Estimates, from a fitted model

# ML-estimated forbidden gap [electron-volts]; ML-estimated thermal conductivity [W/(m K)]; ML-estimated formation enthalpy [eV/atom]; ML-estimated Debye characteristic temperature [kelvin]; ML-estimated volume per atom [Å³]
Hg3PBrO4: 2.99, 1.1, -1.30, 181, 16.96
Li2Fe3(TeS3)4 (P-1): 1.20, 1.5, -0.41, 241, 21.9
Na3IrP2O8: 2.95, 2.3, -2.20, 392, 11.87
CrZn0.95Cu0.05AsO: 0.73, 3.6, -1.11, 317, 14.17
Mg2Ge0.8Sn0.2: 0.55, 3.9, -0.35, 450, 22.4
Zn0.94Cd0.06Te: 2.22, 6.0, -0.59, 220, 28.4
Co2IrO4: 1.13, 5.1, -1.17, 373, 10.54
BaRbPS4: 3.94, 1.0, -1.44, 197, 28.1